# Values estimated by a neural network for real and hypothetical materials

monoclinic Tl<sub>2</sub>BiSbSe<sub>4</sub> [P2/m] by ML-r2SCAN+rVV10 -> isotropic average of the lattice thermal conductivity tensor at 300 K without isotopic disorder (phonon Boltzmann equation, r2SCAN meta-GGA) 0.84 W/m·K
tetragonal ZrNb<sub>2</sub>Si<sub>3</sub> [I4/mmm], (110)-oriented surface by ML-r²SCAN -> electron work function 4.26 eV
Sc4SbSeBr4 [P2/m] by ML-r²SCAN -> bulk elastic modulus 19.5 GPa
a-Al<sub>2</sub>O<sub>3</sub>/Pb<sub>3</sub>Nb interface, with 4.5 O/nm² at the interface by ML-r²SCAN (remark: a learned potential made the glass; this method failed a lab check) -> eWF 4.66 eV
orthorhombic CaTi<sub>2</sub>O<sub>5</sub> [Cmce], (010)-oriented surface by ML-r²SCAN -> E<sub>surf</sub> 0.90 J/m²
K2Tl3Cl5 [C2/m] by ML-r2SCAN+rVV10 -> average electron effective mass 0.64 m_e
Ge<sub>1−x</sub>Sn<sub>x</sub> (x = 0.125)/Si<sub>1−x</sub>Ge<sub>x</sub> (x = 0.71875) interface (substrate: Si<sub>0.5</sub>Ge<sub>0.5</sub>(001)) by ML-HSE06+SOC (remark: this method failed a lab check) -> conduction band step from Ge<sub>0.875</sub>Sn<sub>0.125</sub> to Si<sub>0.28125</sub>Ge<sub>0.71875</sub> 0.03 eV
Cmcm VB(010) on I4/mcm Mo<sub>2</sub>B(211) by ML-r2SCAN+rVV10 (remark: this method failed a lab check) -> interfacial work of separation 5.89 J/m²
SiMgZnSn2 [P4/nmm], (112) surface by ML-r²SCAN -> electron work function 4.13 eV
hexagonal Ce<sub>3</sub>O [P6<sub>3</sub>22] by ML-r²SCAN -> shear modulus of elasticity 28.3 GPa
CuGe2Se4 [R3] by ML-PBEsol+SOC -> ρ(300 K) 59 μΩ-cm
P3<sub>2</sub>21 SiO<sub>2</sub>(01-11) on Pnma LaAsTe(101) by ML-r2SCAN+rVV10 (remark: this method failed a lab check) -> interfacial work of separation 1.35 J/m²
a-HfO<sub>2</sub>/crystalline NbAlN<sub>2</sub> interface by ML-r²SCAN (remark: a learned potential made the glass; this method failed a lab check) -> eWF 3.92 eV
a-Mg<sub>6</sub>Ge<sub>30</sub>P<sub>11</sub>Te<sub>53</sub> (at.%) by ML-r2SCAN+rVV10 (remark: a learned potential made the glass) -> ΔE<sub>f</sub> 0.01 eV/atom
orthorhombic V2Te2MoCN [Cmmm] by ML-HSE06 -> predicted VBM–CBM gap 0.00 eV
P-3m1 CaMg2Bi2(0001) on P63mc PbI2(0001) [4H polytype] by ML-r2SCAN+rVV10 with HSE06 band edges -> valence band step from PbI<sub>2</sub> to CaMg<sub>2</sub>Bi<sub>2</sub> 3.19 eV